Estimates, from a fitted model

For each compound: ML-estimated room-temperature thermal conductivity [W/(m K)]; ML-estimated Debye temperature [K]; ML-estimated formation enthalpy [eV/atom]; ML-estimated melting temperature [K]; ML-estimated polycrystalline bulk modulus [GPa]
NaAg₉Te₅: 0.216 139 -0.20 1070 47.9
Ba4ScB3O10: 1.84 369 -3.23 1747 81
Ba₀.₈Sr₀.₂F₂: 3.14 296 -4.19 1520 60
Pd₃Li₂O₄: 9.2 347 -1.14 1424 123
BiNa₃B₂O₆: 1.42 353 -2.14 1180 53
SrTe0.5O0.5: 2.88 210 -2.50 1857 51
YCu₃Se₄: 7.8 216 -0.78 1188 65
SnNi₂: 29.7 309 -0.23 1326 156
ZrSiPd: 8.1 440 -1.04 2115 171
O2Sn0.1Si0.9: 4.02 546 -2.99 1478 51
Sr₂P₇Ru₁₂: 11.4 381 -0.64 1841 195
Ba₀.₈₄Sr₀.₁₆MoO₄: 3.09 301 -2.67 1706 58
Na3GaSb2: 1.31 206 -0.43 841 24.1
Gd12BiMo5: 2.79 191 -0.16 1331 55
Cs₃Ge₂Te₆: 0.58 111 -0.68 800 11.6
Pnma GdLaO3: 2.09 388 -3.77 2529 134
Sc₄NdP₁₂: 3.36 450 -0.97 1475 84
SnCaF₆ (R3̄, No. 148): 3.39 247 -3.31 1027 7.5
GaBa₃Sb₃: 0.86 182 -1.03 1342 30.6
In₆Co₂₁Sb₂ (Fm3̄m, No. 225): 12.6 294 0.00 1295 143
PtI₄O₁₂: 1.60 236 -0.33 695 34.7
Fe₂S₃ (iron(III) sulfide): 5.1 376 -0.54 1193 62
RbAgS: 0.81 178 -0.79 1007 25.9
SmNaTe₂: 1.60 188 -1.51 1525 29.9
B₂Br: 23.5 332 -0.35 1076 30.9
LiBi0.96Er0.04F4: 1.10 296 -2.69 889 59
Fe₅Bi₃S₁₂: 2.10 232 -0.47 1159 38.4
Ti₂MnO₅: 3.70 582 -3.00 1791 166
CsFe(TeO4)2: 2.52 311 -1.44 1276 63
ScAgSe2: 1.08 216 -1.24 1408 61
SrFPbPS₃: 0.75 216 -1.48 1082 35.3
CoCaF₄: 2.78 442 -3.24 1324 80